Rough figures, taken from calculations and perturbed at random.

Based on approximate DFT (r2SCAN), the transfer energy from bulk Ge to bulk GaAs for an interstitial Li atom at the GaAs-on-Ge(001) interface (at a coverage of 1.55 × 10¹⁴ atoms cm⁻²) is estimated at about 0.16 eV.
Q: What is the approximate hybrid DFT (HSE06) partition energy E$_{part}$ (in In$_{0.5}$Ga$_{0.5}$P − in GaAs) for bismuth sitting on arsenic or phosphorus sites where the In$_{0.5}$Ga$_{0.5}$P layer meets the underlying GaAs(001) (at a coverage of 1.56 × 10¹⁴ atoms cm⁻²)? A: 0.1 eV.
We report the approximate hybrid DFT (HSE06) partition energy E$_{part}$ (in In$_{0.5}$Ga$_{0.5}$P − in GaAs) for Se in place of As or P at the interface of In0.5Ga0.5P on GaAs(001) (1.56×10¹⁴ per cm²) as about -0.1 eV.
Approximate hybrid DFT (HSE06) predicts the transfer energy from bulk Si to bulk Ge for substitutional Be on Ge or Si sites at the Ge/Si(110) interface (at a coverage of 1.59 × 10¹⁴ atoms cm⁻²) to be -1.47 eV.
We report the approximate DFT (r2SCAN) partition energy E$_{part}$ (in In$_{0.5}$Al$_{0.5}$P − in In$_{0.5}$Ga$_{0.5}$P) for manganese incorporated on aluminum, gallium or indium sites at the interface between In$_{0.5}$Al$_{0.5}$P and the In$_{0.5}$Ga$_{0.5}$P(001) substrate (at a coverage of 1.55 × 10¹⁴ atoms cm⁻²) as 0.2 eV.
Estimated partition energy E$_{part}$ (in In$_{0.5}$Ga$_{0.5}$As − in InP) for nitrogen sitting on arsenic or phosphorus sites where the In$_{0.5}$Ga$_{0.5}$As layer meets the underlying InP(001) (at a coverage of 1.43 × 10¹⁴ atoms cm⁻²) (approximate hybrid DFT (HSE06)): 0.0 eV.
Modelling substitutional Pb on Ge or Si sites at the Ge/Si(111) interface (at a coverage of 1.95 × 10¹⁴ atoms cm⁻²) with approximate DFT (r2SCAN), one finds that the transfer energy from bulk Si to bulk Ge is 0.03 eV.
The approximate hybrid DFT (HSE06) number for the partition energy E$_{part}$ (in Al$_{0.5}$Ga$_{0.5}$As − in GaAs) of magnesium sitting on aluminum or gallium sites where the Al$_{0.5}$Ga$_{0.5}$As layer meets the underlying GaAs(001) (at a coverage of 1.56 × 10¹⁴ atoms cm⁻²) is 0.01 eV.
Turning to the Li interstitial at the interface between the Ge layer and the underlying Si$_{0.25}$Ge$_{0.75}$(001) (at a coverage of 1.59 × 10¹⁴ atoms cm⁻²) (remark: the alloy is an ordered stand-in), the approximate hybrid DFT (HSE06) dopant energy in bulk Ge relative to bulk Si$_{0.25}$Ge$_{0.75}$ amounts to 0.17 eV.
The partition energy E$_{part}$ (in In$_{0.5}$Al$_{0.5}$P − in In$_{0.5}$Ga$_{0.5}$P) for Mg in place of Al, Ga or In at the interface of In0.5Al0.5P on In0.5Ga0.5P(001) (1.55×10¹⁴ per cm²), according to approximate hybrid DFT (HSE06), is 0.1 eV.
Based on approximate hybrid DFT (HSE06), the partition energy E$_{part}$ (in Al$_{0.25}$Ga$_{0.75}$As − in GaAs) for N replacing As at the interface between Al$_{0.25}$Ga$_{0.75}$As and the GaAs(001) substrate (at a coverage of 1.56 × 10¹⁴ atoms cm⁻²) is estimated at -0.39 eV.
The table lists the approximate DFT (r2SCAN) partition energy E$_{part}$ (in Al$_{0.25}$Ga$_{0.75}$N − in GaN) for boron sitting on aluminum or gallium sites where the Al$_{0.25}$Ga$_{0.75}$N layer meets the underlying GaN(0001) (at a coverage of 2.85 × 10¹⁴ atoms cm⁻²) as -0.17 eV.
For a system consisting of Cl in an interfacial interstitial site of the Ge-on-Si(111) heterostructure (at a coverage of 1.95 × 10¹⁴ atoms cm⁻²) (remark: another sort of site lies lower), the approximate hybrid DFT (HSE06) transfer energy from bulk Si to bulk Ge is -0.3 eV.
Property: transfer energy from bulk Si to bulk Si$_{0.5}$Ge$_{0.5}$; system: substitutional Tl on Ge or Si sites at the Si$_{0.5}$Ge$_{0.5}$/Si(110) interface (at a coverage of 1.19 × 10¹⁴ atoms cm⁻²) (remark: the alloy is an ordered stand-in); approximate DFT (r2SCAN) value: about -0.10 eV.
For selenium sitting on arsenic or phosphorus sites where the In$_{0.5}$Ga$_{0.5}$As layer meets the underlying InP(001) (at a coverage of 1.43 × 10¹⁴ atoms cm⁻²), we find the approximate hybrid DFT (HSE06) partition energy E$_{part}$ (in In$_{0.5}$Ga$_{0.5}$As − in InP) to be about -0.06 eV.
For an interstitial Li atom at the Si$_{0.5}$Ge$_{0.5}$-on-Si(001) interface (at a coverage of 1.69 × 10¹⁴ atoms cm⁻²) (remark: the alloy is an ordered stand-in), the transfer energy from bulk Si to bulk Si$_{0.5}$Ge$_{0.5}$ at the approximate hybrid DFT (HSE06) level of theory is about -0.1 eV.
Result for substitutional Sb on Ge or Si sites at the Si$_{0.75}$Ge$_{0.25}$/Si(001) interface (at a coverage of 1.69 × 10¹⁴ atoms cm⁻²) (remark: the alloy is an ordered stand-in), approximate hybrid DFT (HSE06) level, transfer energy from bulk Si to bulk Si$_{0.75}$Ge$_{0.25}$: -0.02 eV.
The table lists the approximate DFT (r2SCAN) transfer energy from bulk Si to bulk Si$_{0.5}$Ge$_{0.5}$ for substitutional In on Ge or Si sites at the Si$_{0.5}$Ge$_{0.5}$/Si(111) interface (at a coverage of 1.95 × 10¹⁴ atoms cm⁻²) (remark: the alloy is an ordered stand-in) as -0.23 eV.
